{"formula": "RhRuPdFeSc₂", "sg": "Pc", "xc": "ML-r²SCAN", "elastic constant (C66) [GPa]": 60.9}
{"formula": "LiC₃O₂N₄H₃", "sg": "P1̄", "xc": "ML-r²SCAN with spin–orbit coupling", "valence spin splitting [meV]": 0.00}